compound & method & remark & formation energy [eV/atom] \\
\hline
non-crystalline Zn$_{11}$Ge$_{12}$Se$_{77}$ & ML-r²SCAN+rVV10 & a learned potential made the glass & -0.17 \\
non-crystalline As$_{22}$Sb$_{13}$P$_{15}$Te$_{50}$ & ML-r²SCAN+rVV10 & a learned potential made the glass & 0.11 \\
non-crystalline 68TiO$_2$·17CaO·15ZrO$_2$ & ML-r²SCAN+rVV10 & a learned potential made the glass & -3.40 \\
non-crystalline 22.4Nb$_2$O$_5$·17.5Y$_2$O$_3$·33.6HfO$_2$·26.6ZrO$_2$ & ML-r²SCAN+rVV10 & a learned potential made the glass & -3.48 \\
amorphous Te74Nb20Al6 oxide & ML-r²SCAN+rVV10 & a learned potential made the glass & -1.59 \\
non-crystalline 66SnO$_2$·34GeO$_2$ & ML-r²SCAN+rVV10 & a learned potential made the glass & -1.69 \\
amorphous Zn62Sn27Sb11 oxide & ML-r²SCAN+rVV10 & a learned potential made the glass & -1.65 \\
non-crystalline Zn$_{40}$As$_{16}$Se$_{44}$ & ML-r²SCAN+rVV10 & a learned potential made the glass & -0.50 \\
non-crystalline Sn$_{13}$Ge$_{21}$Te$_{18}$Se$_{48}$ & ML-r²SCAN+rVV10 & a learned potential made the glass & -0.17 \\
amorphous Ta60Bi21Nb19 oxide & ML-r²SCAN+rVV10 & a learned potential made the glass & -2.74 \\
non-crystalline Zr$_{0.83}$Li$_{0.09}$Sr$_{0.08}$O$_{1.654}$N$_{0.087}$ & ML-r²SCAN+rVV10 & a learned potential made the glass & -3.46 \\
amorphous Al48Hf26Sr26 oxide & ML-r²SCAN+rVV10 & a learned potential made the glass & -3.42 \\
non-crystalline Ge$_{31}$Te$_{46}$S$_{23}$ & ML-r²SCAN+rVV10 & a learned potential made the glass & -0.05 \\
non-crystalline Hf$_{0.56}$Ta$_{0.34}$Si$_{0.1}$O$_{0.931}$N$_{0.826}$ & ML-r²SCAN+rVV10 & a learned potential made the glass & -2.47 \\
non-crystalline Hf$_{23}$Ge$_6$S$_{71}$ & ML-r²SCAN+rVV10 & a learned potential made the glass & -1.08 \\
non-crystalline 73.9Al$_2$O$_3$·26.1TiO$_2$ & ML-r²SCAN+rVV10 & a learned potential made the glass & -3.25 \\
non-crystalline Ta$_{39}$Si$_9$Se$_{52}$ & ML-r²SCAN+rVV10 & a learned potential made the glass & -0.68 \\
non-crystalline Ga$_{16}$Si$_{34}$Se$_{35}$S$_{15}$ & ML-r²SCAN+rVV10 & a learned potential made the glass & -0.36 \\
a-Hf$_{32.3}$Zr$_{5.3}$O$_{36.8}$N$_{25.6}$ & ML-r²SCAN+rVV10 & a learned potential made the glass & -2.86 \\
non-crystalline 44.9Nb$_2$O$_5$·37.7HfO$_2$·17.4CaO & ML-r²SCAN+rVV10 & a learned potential made the glass & -3.13 \\
amorphous Si76Zr19B5 oxide & ML-r²SCAN+rVV10 & a learned potential made the glass & -3.05 \\
non-crystalline Sn$_{24}$Ge$_{46}$Si$_{30}$ & ML-r²SCAN+rVV10 & a learned potential made the glass & 0.19 \\
a-Mo$_{55}$Sn$_8$B$_{37}$ & ML-r2SCAN & a learned potential made the glass & 0.02 \\
non-crystalline 84.4SiO$_2$·9.8B$_2$O$_3$·5.8P$_2$O$_5$ & ML-r²SCAN+rVV10 & a learned potential made the glass & -2.83 \\
amorphous C43B29H15N13 at 2.899 g/cm³ & ML-r²SCAN+rVV10 & a learned potential made the glass & 0.17 \\
non-crystalline Si$_{0.58}$Ba$_{0.27}$Al$_{0.15}$O$_{0.437}$N$_{0.812}$ & ML-r²SCAN+rVV10 & a learned potential made the glass & -1.87 \\
amorphous C58Si11H19N12 at 2.438 g/cm³ & ML-r²SCAN+rVV10 & a learned potential made the glass & 0.08 \\
non-crystalline 27.4Ga$_2$O$_3$·36.9SiO$_2$·35.7ZnO & ML-r²SCAN+rVV10 & a learned potential made the glass & -2.22 \\
non-crystalline C$_{70}$N$_{30}$ (density 2.327 g/cm³) & ML-r²SCAN+rVV10 & a learned potential made the glass & 0.09 \\
amorphous La70Hf15Zr15 oxide & ML-r²SCAN+rVV10 & a learned potential made the glass & -3.72 \\
non-crystalline Si$_7$Te$_{54}$Se$_{39}$ & ML-r²SCAN+rVV10 & a learned potential made the glass & 0.02 \\
amorphous Al33As31Zn31Ga5 oxide & ML-r²SCAN+rVV10 & a learned potential made the glass & -2.18 \\